compound, symmetry, functional, remark, result
BaCd2HgTe4, "P-3, #147", ML-HSE, -, high-frequency dielectric constant ε∞ 7.63
amorphous Nb0.72Mg0.13Y0.09Hf0.06O1.281N0.603, -, ML-r²SCAN with HSE06's shift, a learned potential made the glass; this method failed a lab check, predicted band gap energy by the Tauc method 3.24 eV
SiGe (81.25% Ge)/InGaP (31.25% In) interface on a (001) Ge substrate, -, ML-HSE06+SOC, this method failed a lab check, barrier height for holes going from Si0.1875Ge0.8125 to In0.3125Ga0.6875P 0.76 eV
amorphous Y80Ni11Zr9 oxynitride with 10% N, -, ML-r²SCAN+rVV10, a learned potential made the glass, density 5.18 g/cm3